Estimated by a model fitted to DFT

Formula & Space group & System & Method & Remark & Result \\
\hline
hexagonal La$_2$O$_3$ & P$\bar{3}$m1 & complex of substitutional cadmium on the lanthanum site and substitutional carbon on the lanthanum site & estimated HSE & shallow levels aren't counted & (+2/+1) CTL above the VBM 0.72 eV \\
baddeleyite-type HfO$_2$ & - & complex of a native oxygen interstitial and substitutional barium on the hafnium site & ML-estimated HSE & shallow levels aren't counted & (+1/0) CTL above the VBM 0.84 eV \\
wurtzite GaN & - & complex of an interstitial beryllium atom and substitutional germanium on the gallium site & surrogate HSE & shallow levels aren't counted & (+3/+1) CTL above the VBM 2.68 eV \\
HfSiO4 & I41/amd & Fe on Hf's site next to Ge on Si's site & surrogate HSE & shallow levels aren't counted & (0/−1) CTL above the VBM 1.53 eV \\
wurtzite ZnO & P6$_3$mc & complex of substitutional magnesium on the zinc site and substitutional iron on the zinc site & ML-estimated HSE & shallow levels aren't counted & (+1/0) CTL above the VBM 1.82 eV \\
tungstenite (WS$_2$) & P6$_3$/mmc & complex of an interstitial nickel atom and substitutional molybdenum on the tungsten site & estimated HSE & shallow levels aren't counted & (+1/0) CTL above the VBM 0.65 eV \\
BN & F-43m & Se on N's site next to a vacancy of B & surrogate HSE & shallow levels aren't counted & (0/−1) CTL above the VBM 2.86 eV \\
4H-SiC & P63mc & interstitial Be next to interstitial Co & estimated HSE & shallow levels aren't counted & (+1/0) CTL above the VBM 2.52 eV \\
wurtzite AlN & P6$_3$mc & complex of substitutional oxygen on the nitrogen site and substitutional cadmium on the aluminum site & ML-predicted HSE & shallow levels aren't counted & (+1/0) CTL above the VBM 0.28 eV \\
theta-Al2O3 & C2/m & W on Al's site next to interstitial N & ML-predicted HSE & shallow levels aren't counted & (+4/+2) CTL above the VBM 0.33 eV \\
zinc-blende ZnSe & - & complex of substitutional oxygen on the selenium site and substitutional indium on the zinc site & surrogate HSE & shallow levels aren't counted & (+1/−1) CTL above the VBM 2.38 eV \\
bromellite (BeO) & - & complex of an interstitial fluorine atom and an interstitial cobalt atom & surrogate HSE & shallow levels aren't counted & (+1/0) CTL above the VBM 4.51 eV \\
zircon (ZrSiO$_4$) & - & complex of an interstitial carbon atom and substitutional aluminum on the zirconium site & ML-HSE & shallow levels aren't counted & (+3/+1) CTL above the VBM 2.99 eV \\
diamond cubic Si & - & complex of an interstitial chromium atom and silver on a lattice site & ML-predicted HSE & shallow levels aren't counted & (0/−1) CTL above the VBM 0.89 eV \\
tetragonal TiSrO$_3$ & I4/mcm & complex of substitutional rhenium on the titanium site and substitutional beryllium on the titanium site & ML-estimated HSE & shallow levels aren't counted & (+1/0) CTL above the VBM 2.22 eV \\
zinc-blende Si$_{0.5}$Ge$_{0.5}$ & - & complex of substitutional manganese on the silicon site and substitutional aluminum on the silicon site, long-range-ordered alloy & surrogate HSE & shallow levels aren't counted & (0/−1) CTL above the VBM 0.35 eV \\